Learned estimates of DFT results for materials that may not exist (not simulated directly).

| Crystal | Method | Remark | Valence band offset of the first layer with respect to the second layer [eV] |
|---|---|---|---|
| PbGeO3/Ba0.5Sr0.5TiO3 heterojunction, coherently strained to (001)-oriented SrHfO3 | an ML model of a dielectric-dependent hybrid + spin-orbit coupling | this method failed a lab check | 0.5 |
| β-(Al0.75Ga0.25)2O3/β-Al0.5In0.25Ga1.25O3 heterojunction, coherently strained to (−201)-oriented β-Al0.5Ga1.5O3 | an ML model of a dielectric-dependent hybrid + spin-orbit coupling | this method failed a lab check | -0.6 |
| Y0.5Bi0.5Al0.75Sc0.25O3/Ba0.5Ca0.5Sn0.75Ti0.25O3 heterojunction, coherently strained to (001)-oriented SrTiO3 | an ML model of a dielectric-dependent hybrid + spin-orbit coupling | this method failed a lab check | 1.5 |
| YScO3/Ba0.5Pb0.5SnO3 on PrScO3(001) | an ML model of a dielectric-dependent hybrid + spin-orbit coupling | this method failed a lab check | 0.0 |
| NaNbO3/KTa0.5Nb0.5O3 heterojunction, coherently strained to (001)-oriented SrTiO3 | an ML model of a dielectric-dependent hybrid + spin-orbit coupling | this method failed a lab check | 0.0 |
| Sr0.5Pb0.5Zr0.75Ti0.25O3/SrSnO3 on SmScO3(001) | an ML model of a dielectric-dependent hybrid + spin-orbit coupling | this method failed a lab check | 1.6 |
| Ba0.5Sr0.5Ti0.5Ge0.5O3/K0.5Ag0.5Nb0.75Sb0.25O3 on SrTiO3(001) | an ML model of a dielectric-dependent hybrid + spin-orbit coupling | this method failed a lab check | -0.1 |
| β-InGaO3/β-Al1.25In0.5Lu0.25O3 heterojunction, coherently strained to (010)-oriented β-Al1.25Ga0.75O3 | an ML model of a dielectric-dependent hybrid + spin-orbit coupling | this method failed a lab check | 0.2 |
| β-(In0.25Ga0.75)2O3/β-Al0.5In0.5GaO3 heterojunction, coherently strained to (−201)-oriented β-Ga2O3 | an ML model of a dielectric-dependent hybrid + spin-orbit coupling | this method failed a lab check | -0.1 |
| PbZrO3/KTaO3 heterojunction, coherently strained to (001)-oriented SrHf0.25Sn0.75O3 | an ML model of a dielectric-dependent hybrid + spin-orbit coupling | this method failed a lab check | 0.8 |
| BaHf0.5Ti0.5O3/SrSnO3 heterojunction, coherently strained to (001)-oriented KTaO3 | an ML model of a dielectric-dependent hybrid + spin-orbit coupling | this method failed a lab check | 0.6 |
| CaTi0.5Ge0.5O3/AgSbO3 heterojunction, coherently strained to (001)-oriented BiAl0.75Sc0.25O3 | an ML model of a dielectric-dependent hybrid + spin-orbit coupling | this method failed a lab check | -1.0 |
| β-(Al0.75Ga0.25)2O3/β-(In0.125Ga0.875)2O3 heterojunction, coherently strained to (010)-oriented β-Al0.5Ga1.5O3 | an ML model of a dielectric-dependent hybrid + spin-orbit coupling | this method failed a lab check | -0.1 |
| β-Al0.5In0.25Ga1.25O3/β-Al1.5In0.25Ga0.25O3 heterojunction, coherently strained to (010)-oriented β-Ga2O3 | an ML model of a dielectric-dependent hybrid + spin-orbit coupling | this method failed a lab check | 0.3 |
| BaSn0.5Ti0.5O3/LaScO3 heterojunction, coherently strained to (001)-oriented K0.5Ag0.5TaO3 | an ML model of a dielectric-dependent hybrid + spin-orbit coupling | this method failed a lab check | -0.3 |
| Sr0.5Ca0.5SnO3/KNbO3 heterojunction, coherently strained to (001)-oriented BaZr0.75Sn0.25O3 | an ML model of a dielectric-dependent hybrid + spin-orbit coupling | this method failed a lab check | -0.8 |